Neural-network predictions:

With ML-r²SCAN, we obtain for monoclinic KLa2Si4RuO13 (P2_1/c) a F_vib(1000 K) of -184 meV atom⁻¹. Calculations on rhombohedral Ca7TeI12 (R-3) with ML-r²SCAN+rVV10 yield a predicted smallest direct gap of 3.82 eV. Calculations on trigonal Ra2Sb3PbF15 (P31m) (temperature: 300 K) with ML-r²SCAN yield a median mean free path (MFP) of heat-conducting phonons of 4.5 nm. Calculations on orthorhombic Ti7Pb3O20 (Cmmm) with ML-r²SCAN, of the electrons alone, at long wavelengths yield an index of refraction of 2.59. With ML-r²SCAN, we obtain for orthorhombic LaRh2Zn3 (Cmcm) an Im ε_inter at ħω = 1.5 eV of 23.6. Calculations on triclinic Hg5Al2Te8 (P1) with ML-r²SCAN yield a transverse wave speed c_T of 1.46 km s⁻¹. With ML-r²SCAN, we obtain for Mg4AgGe7 (C2/m) a ρ of 4.93 g/cm3. Calculations on orthorhombic BaSr2CaBr8 (Pmmm) with ML-r²SCAN+rVV10 yield an electron effective mass for density of states calculations of 0.70 m₀. With ML-r²SCAN, we obtain for EuHV4O12 (P-1) a Poisson ratio (ν) of 0.275. With ML-r²SCAN+rVV10 shifted to the HSE06 gap, we obtain for Cs2LiAsI6 (Fm-3m) a 589 nm absorption coefficient due to k-conserving transitions of 0.0 per μm. With ML-r²SCAN, we obtain for Ba2Pt3Sn4Ge (P-4m2) a R(550 nm) of 55.6 %. With ML-r²SCAN, we obtain for K5SrTaCdP6 (Cc) an energy offset between the first and second valence bands of 0.004 eV. With ML-r²SCAN+rVV10, we obtain for a film of CuAl2 (110) on SrPd2 (111) a V_CPD of 1.55 eV. Calculations on orthorhombic Sr2CrO4Br (Pbcm) with ML-r²SCAN+U yield an E(VB) − E(VB−1) in the spin channel of the valence-band maximum of 0.000 eV. With ML-r²SCAN, we obtain for tetragonal Mg6LaIn (P4/mmm) a R(650 nm) of 71.7 %. Calculations on tetragonal KPd2Bi2 (P4/nmm) with ML-r²SCAN+rVV10 yield a R(550 nm) of 47.9 %.